Approximate values: calculated results with some random noise added.

Evaluating the binding energy (positive if they attract) (C_O(-2) + W_Hf(0) → C_O–W_Hf(-2)) for C on O's site next to W on Hf's site in HfZrO4 (Pc, an ordered alloy) with approximate PBE0 gives 0.7 eV.
Approximate PBE0 binding energy (positive if they attract) (La_Al(+2) + Zr_Al(+1) → La_Al–Zr_Al(+3)) for Zr on the Al site adjacent to La on the Al site in α-aluminium oxide (R-3c, no. 167): -0.21 eV.
System: Mg on the Ga site adjacent to Hf on the Ga site in β-gallia (C2/m, no. 12); functional: approximate HSE; binding energy (positive if they attract) (Hf_Ga(+1) + Mg_Ga(-1) → Hf_Ga–Mg_Ga(0)): about 0.3 eV.
Approximate HSE predicts the binding energy (positive if they attract) (Mo_In(+3) + Zn_In(-1) → Mo_In–Zn_In(+2)) for Zn on the In site adjacent to Mo on the In site in bixbyite indium sesquioxide to be about 1.8 eV.
System: a vacant Hf site adjacent to Si on the Hf site in o-hafnium dioxide (Pca2₁, no. 29) (remark: the host may rearrange around Si_Hf–v_Hf(-2); v_Hf can rearrange into a lower defect); functional: approximate HSE; binding energy (positive if they attract) (Si_Hf(0) + v_Hf(-2) → Si_Hf–v_Hf(-2)): about 0.9 eV.
Result for C on the O site adjacent to C on the O site in ordered Hf₀.₅Zr₀.₅O₂ (Pc, no. 7, ordered alloy phase) (remark: a level of C_O–C_O may be missing), approximate r²SCAN level, binding energy (positive if they attract) (C_O(-2) + C_O(0) → C_O–C_O(-2)): 2.96 eV.
Here the binding energy (positive if they attract) (Sn_Hf(0) + N_i(+2) → Sn_Hf–N_i(+2)) for N at an interstitial site adjacent to Sn on the Hf site in monoclinic hafnium dioxide (P2₁/c, no. 14) (remark: N_i can rearrange into a lower defect) is given by approximate HSE as -0.1 eV.
Within approximate r²SCAN, the binding energy (positive if they attract) (C_O(+4) + Sr_Hf(-2) → C_O–Sr_Hf(+2)) for Sr on the Hf site adjacent to C on the O site in monoclinic hafnium dioxide comes to 2.6 eV.
Applied to a vacant Mg site adjacent to N on the O site in MgO (magnesia) (remark: N_O–v_Mg can rearrange into a lower defect), approximate r²SCAN gives the binding energy (positive if they attract) (N_O(-1) + v_Mg(-2) → N_O–v_Mg(-3)) as about -2.0 eV.
The short answer is that the approximate HSE binding energy (positive if they attract) (Fermi level at the conduction band's bottom) for Cu at an interstitial site adjacent to Sn on the Si site in quartz (silicon dioxide) (P3₂21, no. 154) (remark: the host may rearrange around Sn_Si–Cu_i(-1); the host may rearrange around Cu_i(-1)) is about 0.98 eV.
The approximate HSE number for the binding energy (positive if they attract) (Fermi level at the conduction band's bottom) of Si on the Al site adjacent to Li on the Al site in AlN (aluminium nitride) is 0.9 eV.
Evaluating the binding energy (positive if they attract) (C_As(-1) + Si_As(-1) → C_As–Si_As(-2)) for Si on the As site adjacent to C on the As site in GaAs (gallium(III) arsenide) with approximate HSE gives about -0.1 eV.
Approximate HSE binding energy (positive if they attract) (C_Si(0) + P_Si(+1) → C_Si–P_Si(+1)) for P on the Si site adjacent to C on the Si site in beta-trisilicon tetranitride (P6₃/m, no. 176): 0.5 eV.
We consider a vacant O site adjacent to Y on the Al site in sapphire (aluminium oxide), for which the approximate HSE binding energy (positive if they attract) (Y_Al(0) + v_O(+1) → Y_Al–v_O(+1)) is 1.36 eV.
Density functional theory with approximate HSE puts the binding energy (positive if they attract) (Zr_Al(0) + Zr_Al(+1) → Zr_Al–Zr_Al(+1)) for Zr on the Al site adjacent to Zr on the Al site in AlN (aluminium nitride) at about 0.82 eV.
In the approximate PBE0 description of F on the O site adjacent to Ca on the Ga site in β-gallia (C2/m, no. 12), the binding energy (positive if they attract) (Ca_Ga(-1) + F_O(+1) → Ca_Ga–F_O(0)) is 0.65 eV.
Here the binding energy (positive if they attract) (Cd_Ga(-1) + P_N(0) → Cd_Ga–P_N(-1)) for Cd on Ga's site next to P on N's site in wurtzite GaN (P63mc) (remark: Cd_Ga–P_N can rearrange into a lower defect) is given by approximate r²SCAN as about -0.47 eV.
